Estimates for ideal, clean interfaces

Crystal, Theory, Remark, Ideal work of separation [J/m^2]
I4/mmm XeF2(101) on P-43m Cu3VSe4(100), ML-r2SCAN+rVV10, -, 0.5
trigonal CaMg2As2(0001)/olivine-type BeAl2O4(100) interface, ML-r2SCAN+rVV10, -, 1.8
monoclinic Pt3Si(110)/cubic LaMg(110) interface, ML-r2SCAN+rVV10, -, 3.8
Fm-3m Cu(100) on R-3m Sb2Te3(0001), ML-r2SCAN+rVV10, this method failed a lab check: work of separation, 1.2
P-3m1 Zr5Te6(10-11) on I-4 ZnIn2Te4(100), ML-r2SCAN+rVV10, this method failed a lab check: work of separation, 0.8
tetragonal MnO2(100)/rhombohedral LaCuO2(11-20) interface, ML-r2SCAN+rVV10, -, 0.9
hexagonal Ru7B3(10-10)/MAX-phase Zr2InN(0001) interface, ML-r2SCAN+rVV10, -, 5.4
rhombohedral Ti5Al2C3(0001)/orthorhombic TcP3(100) interface, ML-r2SCAN+rVV10, this method failed a lab check: work of separation, 4.9
monoclinic Al2Ge2O7(110)/scheelite CaWO4(101) interface, ML-r2SCAN+rVV10, -, 1
TiN(001) in contact with rock salt-type CaO(001), ML-r2SCAN+rVV10, this method failed a lab check: a work of adhesion's change between two substrates, 0.7
P4/mmm TiAl(001) on P6/mmm YSi2(10-10), ML-r2SCAN+rVV10, -, 4.8
Cmcm Zr3AlN(010) on C2/m Nb2Se(100), ML-r2SCAN+rVV10, -, 3.3
body-centered tetragonal In(110)/hexagonal YB2(11-20) interface, ML-r2SCAN+rVV10, -, 2.1
hexagonal Ti(0001)/tetragonal RbN3(001) interface, ML-r2SCAN+rVV10, this method failed a lab check: work of separation, 2.6
cubic Co2MnSi(111)/cubic Ir(111) interface, ML-r2SCAN+rVV10, -, 4.8
Pm-3m FeCo(110) on Pnnm CaCl2(100), ML-r2SCAN+rVV10, this method failed a lab check: work of separation, 0.7